# Learned estimates of DFT results for possibly hypothetical materials (not simulated directly)

ML-HSE06 hybrid DFT run on Na2SbPSe4 (P-1) finished: estimated band gap = 1.97 eV
ML-r2SCAN meta-GGA run on (110)-oriented CoZr2As surface (P21/m) finished: E_vac − EF = 3.51 eV
ML-r²SCAN and r²SCAN+rVV10 run on La4Mg2TiIn2Sn2Te16 (Imm2) finished: static dielectric constant ε0 = 19.8
ML-r2SCAN meta-GGA run on ordered Cd0.75Zn0.25Te0.125Se0.25S0.625 (P-4m2) finished: modulus of rigidity = 18.9 GPa
ML-r2SCAN meta-GGA run on amorphous (TiO2)0.42(ZrO2)0.31(HfO2)0.27 (remark: a learned potential made the glass) finished: ε(0) = 24.3
ML-r2SCAN meta-GGA run on Al3ZnSiN5 (Cm) finished: electronic contribution to the dielectric constant from r2SCAN = 4.48
an ML model of the study of adsorption in HSE06 (starting from r²SCAN's structures) run on (0001)-oriented Ho2ZrC2 surface (R-3m) finished: oxygen adsorption energy calculated with the HSE06 hybrid functional = -2.98 eV
ML-r²SCAN+U run on CoCuNa2F6 (P21/c) finished: enthalpy of formation = -2.47 eV per atom
ML-r²SCAN+rVV10 run on (311)-oriented Bi7Se6Br9 surface (P2/c), from the bulk band edges finished: ionization potential (IP) = 6.24 eV
ML-r²SCANh run on Ti7ReCd2Hg6O24 (R3) (remark: without LO-TO splitting) finished: highest Γ-point phonon frequency = 797 cm-1
ML-HSE06 hybrid DFT run on HfTiNb4O8P4 (P21) finished: estimated band gap = 0.61 eV
ML-r²SCAN+rVV10 with HSE06 band edges run on Fd-3m TiW(110) [bcc (110)] on R-3m B6As(10-11), fit 2 (remark: this method failed a lab check) finished: electron barrier height = 1.22 eV
an ML model of a dielectric-dependent hybrid with spin–orbit coupling run on β-Al0.5In0.25Ga1.25O3/β-Al1.5In0.5O3 heterojunction, coherently strained to (010)-oriented β-Al0.75In0.25GaO3 (remark: this method failed a lab check) finished: band offset VBM(β-Al0.5In0.25Ga1.25O3) − VBM(β-Al1.5In0.5O3) = 0.35 eV
ML-HSE06 with spin–orbit coupling run on Hg0.25Mg0.75S0.0625Se0.9375/In0.5Al0.4375Ga0.0625P0.8125Sb0.1875 on Zn0.1875Mg0.8125Se(110) (remark: this method failed a lab check) finished: band offset CBM(In0.5Al0.4375Ga0.0625P0.8125Sb0.1875) − CBM(Hg0.25Mg0.75S0.0625Se0.9375) = 0.43 eV
ML-r2SCAN meta-GGA run on amorphous Zr90Pt10 oxide (remark: a learned potential made the glass) finished: ε(0) = 23.4
ML-r²SCAN+rVV10 run on bilayer TaSe3 (remark: this method failed a lab check) finished: work of separation W_sep = 0.381 J/m^2